However they are worded, all statements below give machine-learned estimates of the named method's results, not calculations or measurements. Some random noise has been added.

Note that the ML-estimated r2SCAN work of separation for an overlayer of TiN(001) on WC-ended W2C(110) (ζ-Fe2N structure) with a sheet density of 1.1e15 Si atoms per cm² at the buried interface (remark: not checked against measurements) is 0.58 J/m2.
For the Rh(111)/TiO2(101) (rutile structure) interface with 0.27 ML of B (remark: not checked against measurements), the ML-estimated r2SCAN impurity-modified work of separation is 1.3 J/m2.
Our ML-estimated r2SCAN estimate of the relaxed film-substrate work of separation for the interface between TiAl(101) and Pd-ended PdCoO2(0001) (delafossite structure) containing 5.8 C atoms per square nanometre (remark: not checked against measurements) is 3.84 J/m2.
Going by ML-estimated r2SCAN+rVV10, the impurity-modified work of separation for Mg(0001) deposited over Cr at 1.08 monolayer coverage on NbC(001) (rock salt structure) (remark: this method has passed no lab check, and failed one on pairs that react) should be about 2.6 J/m².
The ML-estimated r2SCAN prediction for the relaxed work of separation (impurity left on the energetically preferred surface) of W(110) on Ti-ended Mn5Si3-type Ti5Si3(0001) with S at a dose of 1.0e15 cm^-2 between them (remark: not checked against measurements) is 1.48 J/m².
The short answer is that the ML-estimated r2SCAN relaxed work of separation for ζ-Fe2N-type W2C(111) covered first with 3.1 B atoms per square nanometre and then with Au(111) (remark: not checked against measurements) is about 2.2 J/m2.
Turning to Sn(100)/MoO2(-101) (tugarinovite structure) with S impurities at 7.4e14 cm⁻² between film and substrate (remark: not checked against measurements), the ML-estimated r2SCAN interfacial work of separation (both surfaces relaxed, impurity retained by the one that binds it more strongly) amounts to 0.3 J/m2.
[ML-estimated r2SCAN] The work of separation (relaxed, with the impurity staying on whichever surface gives the lower energy) for the Cd(0001)-on-TiO2-ended cubic perovskite-type BaTiO3(001) interface carrying O at a dose of 3.2e14 cm^-2 (remark: not checked against measurements) is 0.42 J/m2.
For reference, the ML-estimated r2SCAN relaxed work of separation (cost per unit area of detaching the film, with the impurity on the more favourable face) for rock salt-type MgO(110) covered first with Ti at 0.30 monolayer coverage and then with Pd(001) (remark: not checked against measurements) is 2.00 J/m2.
Next is Ti(0001) in contact with CaF2(111) (fluorite structure) across an interface containing C at a coverage of 1/2 ML (remark: not checked against measurements), where ML-estimated r2SCAN puts the work of separation (relaxed, with the impurity staying on whichever surface gives the lower energy) at 0.97 J/m².
Method: ML-estimated r2SCAN; property: relaxed film-substrate work of separation; structure: the Mg(0001)/W-ended CuAl2-type W2B(001) stack with 7.0 atoms/nm² of F between the layers (remark: not checked against measurements); value: about 2.5 J/m².
ML-estimated r2SCAN relaxed work of separation (cost per unit area of detaching the film, with the impurity on the more favourable face) for Rh(111) on β-NaFeO2-type LiGaO2(010) with H at an areal density of 7.5 nm^-2 between them (remark: not checked against measurements): 0.91 J/m².
Within ML-estimated r2SCAN+rVV10, the relaxed film-substrate work of separation for Ag(111)/MoSi2(001) (molybdenum disilicide structure) with F at 0.38 monolayer coverage between film and substrate (remark: this method has passed no lab check, and failed one on pairs that react) comes to about 0.96 J/m².
Next is an interface holding Zr at an areal density of 6.1 nm^-2 between CuAu(101) and calcium hexaboride-type YB6(111) (remark: this method has passed no lab check, and failed one on pairs that react), where ML-estimated r2SCAN+rVV10 puts the work of adhesion (energy per area to part the interface into relaxed surfaces, leaving the impurity where the energy is lower) at 2.90 J/m2.
The relaxed work of separation (impurity left on the energetically preferred surface) for a layer of Li(110) on a substrate of TaN-ended Ta2N(-12-11) (ε-Fe2N structure) with 7.8e14 O atoms per square centimetre sandwiched between them (remark: this method has passed no lab check, and failed one on pairs that react), according to ML-estimated r2SCAN+rVV10, is 2.1 J/m².
For a film of Au(111) on RuO2(101) (rutile structure) with a sheet density of 7.2e14 Mg atoms per cm² at the interface (remark: this method has passed no lab check, and failed one on pairs that react), the ML-estimated r2SCAN+rVV10 relaxed separation energy per unit area is about 1.71 J/m2.
